Calculated results with some random noise added

According to approximate HSE06, Al on Hf's site next to F on O's site in baddeleyite-type HfO2 has a defect-pair binding energy for Al_Hf(0) + F_O(+1) → Al_Hf–F_O(+1) of 0.26 eV.
At the approximate HSE06 level, boron in place of one silicon atom beside an aluminum atom occupying a silicon site in 3C-SiC shows a charge-conserving binding energy for Al_Si(-1) + B_Si(-1) → Al_Si–B_Si(-2) of -0.98 eV.